Estimates for ideal, clean interfaces

formula  method  W$_{sep}$ [J/m2]
tetragonal InPS$_4$(100) with a cubic LiF(100) overlayer  estimated r²SCAN+rVV10  0.16
tetragonal Ba$_3$TiS$_5$(001) with a cubic ZnTe(100) overlayer  estimated r²SCAN+rVV10  1.11